Machine-learning estimates, not calculations

{"formula": "3C-carborundum", "sg": "F-43m", "case": "complex formed by F at an interstitial site and Fe at an interstitial site", "xc": "ML-HSE06 hybrid DFT", "binding energy (positive if they attract) (F_i(-1) + Fe_i(+1) → F_i–Fe_i(0)) [eV]": 1.03}
{"formula": "monoclinic HfO2", "sg": "P21/c", "case": "As on Hf's site next to Sr on Hf's site", "xc": "estimated HSE06 hybrid DFT", "remark": "shallow levels aren't counted", "transition level above valence band (+1/-1) [eV]": 1.18}